Estimates from a network trained on simulations for materials that may not exist (not first-principles results):

[ML-r2SCAN+rVV10] film of CuAu(101) on SnO2-terminated BaSnO3(001) (remark: this method failed a lab check): interfacial cleavage energy = 1.4 J/m^2